Pt3RuSeSn2Te2 (P3m1, #156) was studied in ML-r2SCAN+rVV10, where its K_0 equals 100 GPa.
Within ML-DFT-r2SCAN, Hf9Ni4S (P63/mmc, #194) is found to have a K_0 of 137 GPa.
Within ML-RPBE, a (001)-oriented surface of La3Ru7 (Fdd2, #43) is found to have an O adsorption energy (RPBE) of -1.38 eV.
Y2ZrGeSe6 (P-1) was studied in ML-r2SCAN and r2SCAN+rVV10, where its optical dielectric constant equals 9.8.
Within an ML model of a dielectric-dependent hybrid + spin-orbit coupling, the interface of SrTiO3 with PbSnO3 on a (001) SrZr0.5Ti0.5O3 substrate (remark: this method failed a lab check) is found to have a band offset CBM(PbSnO3) − CBM(SrTiO3) of 0.05 eV.
TeC4N2H14Ca4 (P21/c, #14) was studied in ML-DFT-HSE06, where its predicted bandgap equals 4.17 eV.
the interface of ZnxCd1−xSe (x = 0.375) with AlxGa1−xSb (x = 0.25) on a (110) MgSe0.5625Te0.4375 substrate was studied in ML-HSE06 + spin-orbit coupling (remark: this method failed a lab check), where its band offset CBM(Al0.25Ga0.75Sb) − CBM(Zn0.375Cd0.625Se) equals 0.88 eV.
Within ML-DFT-r2SCAN, O13Pd2Ti3Y2 (P-1, #2) is found to have an optical dielectric constant of 6.83.